Machine-learning estimates, not calculations

estimated HSE06 predicts that Y incorporated on the Hf sublattice complexed with In incorporated on the Hf sublattice in monoclinic hafnium oxide [#14] (remark: shallow levels aren't counted) has an ε(0/2-) − Ev of 1.13 eV. estimated HSE06 predicts that Y incorporated on the Al sublattice complexed with Cd incorporated on the Al sublattice in corundum (alumina) has a binding energy Eb (Fermi energy at the valence band edge, positive means attraction) of 0.06 eV. ML-r²SCAN gives Cl migration by the interstitial mechanism in Ge [Fd-3m] (diamond-cubic, charge -1) a migration barrier of 1.21 eV. surrogate HSE06 gives Zr incorporated on the La sublattice complexed with F incorporated on the O sublattice in hexagonal lanthanum oxide [#164] a binding energy Eb ((F_{O}-Zr_{La})[0] formed from F_{O}[1+] + Zr_{La}[1-], positive means attraction) of 0.35 eV. ML-HSE06 gives S incorporated on the O sublattice complexed with Hf incorporated on the Zr sublattice in monoclinic zirconia (remark: shallow levels aren't counted) an ε(2+/0) − Ev of 1.95 eV. surrogate HSE06 predicts that Al on N's site next to Ba on Al's site in wurtzite AlN [P63mc] has a binding energy Eb ((Al_{N}-Ba_{Al})[2-] formed from Al_{N}[1-] + Ba_{Al}[1-], positive means attraction) of 0.34 eV. ML-estimated r²SCAN predicts that vacancy-assisted diffusion of substitutional As on C sites in silicon carbide (SiC) [#186] (4H, doubly negative) has a migration barrier of 3.43 eV. surrogate r²SCAN gives vacancy-assisted diffusion of substitutional Zr on Ag sites in silver (Ag) [#225] (fcc) a migration barrier of 0.7 eV. ML-predicted HSE06 gives Y incorporated on the In sublattice complexed with K incorporated on the In sublattice in c-indium oxide a binding energy Eb ((K_{In}-Y_{In})[2-] formed from K_{In}[2-] + Y_{In}[0], positive means attraction) of -0.01 eV. ML-HSE06 predicts that W incorporated on the Ga sublattice complexed with As incorporated on the N sublattice in wurtzite gallium nitride has a binding energy Eb ((As_{N}-W_{Ga})[2+] formed from As_{N}[0] + W_{Ga}[2+], positive means attraction) of 0.43 eV. ML-estimated HSE06 predicts that a Cu interstitial defect complexed with Y incorporated on the Ge sublattice in α-quartz germanium dioxide [#152] has a binding energy Eb ((Y_{Ge}-Cu_{i})[1+] formed from Y_{Ge}[0] + Cu_{i}[1+], positive means attraction) of 1.64 eV. ML-estimated HSE06 gives C on O's site next to interstitial O in beta-Ga2O3 [C2/m] a binding energy Eb ((C_{O}-O_{i})[4+] formed from C_{O}[4+] + O_{i}[0], positive means attraction) of 2.53 eV.